Crystal & Symmetry & Functional & Result \\
\hline
BaZn2F6 & C2/m & ML-r²SCAN+SOC & valence-band spin-splitting coefficient α 0.0000 eV Å \\
tetragonal KRbSi$_{2}$ & I4$_{1}$/acd & ML-r2SCAN meta-GGA & mean atomic volume 33.2 A^3/atom \\